Estimated by a model fitted to DFT

With surrogate HSE06, we obtain for Ba on Hf's site next to Br on O's site in monoclinic HfO2 [P21/c] (remark: shallow levels aren't counted) a (-1/-3) level measured from the valence band maximum of 5.47 eV.